Predictions of a model fitted to DFT (not simulated directly).

## R-3m CaGa2As2(11-20) on P-3m1 SrMg2Sb2(0001)
ML-r2SCAN+rVV10 results
interface dipole potential: 0.27 eV

## orthorhombic Ba5Sb2Te [Pnma, #62]
ML-r2SCAN+rVV10 results
density: 5.20 g cm⁻³

## orthorhombic Sc2SiS [Cmcm, #63]
ML-r²SCAN results
ε_2^inter(1 eV): 20.4

## β-W(110) on rhombohedral AlF3(10-14)
ML-r2SCAN+rVV10 results
interface dipole potential: -2.03 eV

## monoclinic Rb4ThMo4O16 [C2/c, #15], F_O defect
ML-r2SCAN with HSE06 band edges results
remark: further charges may be stable
transition level ε(0/+1) measured down from the CBM: 1.34 eV

## Ni16VP15N32 [I-4]
ML-r2SCANh results
V/N: 9.34 Å³ per atom

## monoclinic Cu4SnTe4 [C2/m, #12]
ML-r2SCAN+rVV10 results
reflectivity at 550 nm: 43.1 %

## orthorhombic Sr2CaSbAs [Cmc2_1, #36], for T = 300 K
ML-r2SCAN+rVV10 results
median v_g (heat carriers): 1.95 km s⁻¹

## orthorhombic Rb2In2Si3O10 [Pmn2_1, #31]
ML-r2SCAN shifted to the HSE06 gap results
predicted onset–gap separation (E_onset − E_gap): 0.611 eV

## CeAl(CN2)3 [R3c]
ML-r²SCAN results
magnetic moment per atom: 0.098 μB/atom

## Ag19Sn2Te2Se [C2/m]
ML-r2SCAN+rVV10 results
ε_2^inter(1.5 eV): 24.8

## orthorhombic YAuAl [Pnma, #62]
ML-r²SCAN results
absorptance averaged over the solar spectrum in the opaque limit: 43.3 %

## monoclinic Li2Ni3(PO4)2(OH)2 [C2/m, #12]
ML-r2SCAN+U and HSE06 results
total infrared absorption intensity: 12708 km/mol

## NiB4O7 [Immm]
ML-HSE06 results
reflectance in the transparent region below the gap: 0.080

## HfSi5N4 [C2/m]
ML-r²SCAN results
cohesive energy of the solid: 5.77 eV per atom

## NaYSeO [R3m]
ML-r2SCAN+rVV10 shifted to the HSE06 gap results
predicted onset–gap separation (E_onset − E_gap): 0.553 eV